According to ML-r²SCAN, the (10-11) surface of MgLu2O [R-3m] has a surface energy of 1.13 J/m2.

According to ML-r²SCAN, an amorphous SiO2/HfO2 stack with an oxide layer whose cations are 50% phosphorus and 50% niobium (remark: a learned potential made the glass; this method failed a lab check; the HfO2 is largely crystalline) has a threshold shift of -0.392 V.

At the ML-r2SCAN+rVV10 level, amorphous Ti48Hf36Ni16 oxide (remark: a learned potential made the glass) shows a Young's modulus of 131 GPa.

At the ML-r2SCAN with HSE06's shift level, amorphous Hf61Si35Ti4 oxide (remark: a learned potential made the glass; this method failed a lab check) shows an estimated Tauc gap of 4.84 eV.

According to ML-r2SCAN+rVV10, hexagonal copper aluminum oxide (10-10) with a cubic potassium iodide (110) overlayer (remark: this method failed a lab check) has a work of separation of 0.36 J/m².

At the ML-r²SCAN level, Ni alloyed with Ge (T = 450 K) shows a free energy of segregation to grain boundaries of -0.39 eV.

At the ML-r2SCAN with HSE06 band edges level, Rh2P on β-Ga2O3(100) (remark: this method failed a lab check) shows an electron barrier of 0.84 eV.

According to ML-r²SCAN, an isolated Fe impurity in face-centered cubic silver has a heat of solution from its element of 1.23 eV.

At the ML-r2SCAN and r2SCAN+rVV10 level, Sn2ZnBaS6 [C2/c] shows a static dielectric constant of 11.1.

At the ML-r2SCAN with HSE06 band edges level, the InAlP2(001)–NbPd3 interface (remark: this method failed a lab check) shows an electron barrier of 1.09 eV.

At the ML-r2SCAN+rVV10 with HSE06 band edges level, Pbam Pb3O4(100) on P4mm PbTiO3(100) shows a valence offset (film less substrate) of -0.20 eV.

At the ML-r2SCAN+rVV10 with HSE06 band edges level, monolayer h-BN on RuO2(110) (remark: this method failed a lab check) shows an electron barrier of 3.91 eV.

According to ML-r²SCAN, CsAuSe2O8 [C2/m] has a hole mass of 4.5 m_e.

According to ML-r2SCAN+rVV10, the (110) surface of VFr3O4 [P213] has an ionization energy of 4.18 eV.

According to ML-r²SCAN, CuMn3Ca2Ge4 [P-4m2] has a shear modulus of 46.1 GPa.

According to ML-r2SCAN+U, UMo5O16 [P2] has a shear modulus of 57 GPa.